## LaInO3/SrZrO3 heterojunction, coherently strained to (001)-oriented Sr0.5Ca0.5HfO3
an ML model of a dielectric-dependent hybrid+SOC results
remark: this method failed a lab check
barrier height for holes going from the first layer to the second layer: 0.75 eV

## SrZr0.5Ti0.5O3/PbSnO3 heterojunction, coherently strained to (001)-oriented LaAl0.5In0.5O3
an ML model of a dielectric-dependent hybrid+SOC results
remark: this method failed a lab check
barrier height for holes going from the first layer to the second layer: -0.73 eV

## LaInO3/Sr0.5Pb0.5HfO3 on LaAl0.75In0.25O3(001)
an ML model of a dielectric-dependent hybrid+SOC results
remark: this method failed a lab check
barrier height for holes going from the first layer to the second layer: -0.58 eV

## Ba0.5Sr0.5TiO3/BiYO3 heterojunction, coherently strained to (001)-oriented LaAl0.5Lu0.5O3
an ML model of a dielectric-dependent hybrid+SOC results
remark: this method failed a lab check
barrier height for holes going from the first layer to the second layer: -0.82 eV

## LaGa0.75Sc0.25O3/PbHf0.5Ti0.5O3 heterojunction, coherently strained to (001)-oriented KTaO3
an ML model of a dielectric-dependent hybrid+SOC results
remark: this method failed a lab check
barrier height for holes going from the first layer to the second layer: -1.02 eV

## SrZrO3/Ba0.5Sr0.5TiO3 heterojunction, coherently strained to (001)-oriented BaSn0.5Ti0.5O3
an ML model of a dielectric-dependent hybrid+SOC results
remark: this method failed a lab check
barrier height for holes going from the first layer to the second layer: -0.86 eV

## β-Al1.5Ga0.5O3/β-Ga2O3 on β-In0.25Ga1.75O3(001)
an ML model of a dielectric-dependent hybrid+SOC results
remark: this method failed a lab check
barrier height for holes going from the first layer to the second layer: -0.26 eV

## PbTiO3/AgTaO3 on KTaO3(001)
an ML model of a dielectric-dependent hybrid+SOC results
remark: this method failed a lab check
barrier height for holes going from the first layer to the second layer: 0.54 eV

## SrSn0.25Ti0.75O3/YInO3 heterojunction, coherently strained to (001)-oriented PbTiO3
an ML model of a dielectric-dependent hybrid+SOC results
remark: this method failed a lab check
barrier height for holes going from the first layer to the second layer: -0.16 eV

## β-Al0.75Ga1.25O3/β-Al0.5In0.25Ga1.25O3 on β-Ga2O3(010)
an ML model of a dielectric-dependent hybrid+SOC results
remark: this method failed a lab check
barrier height for holes going from the first layer to the second layer: -0.08 eV

## LaScO3/BaZr0.5Ge0.5O3 heterojunction, coherently strained to (001)-oriented PbSnO3
an ML model of a dielectric-dependent hybrid+SOC results
remark: this method failed a lab check
barrier height for holes going from the first layer to the second layer: 0.21 eV

## BiSc0.75In0.25O3/Sr0.5Pb0.5SnO3 heterojunction, coherently strained to (001)-oriented LSAT
an ML model of a dielectric-dependent hybrid+SOC results
remark: this method failed a lab check
barrier height for holes going from the first layer to the second layer: 0.40 eV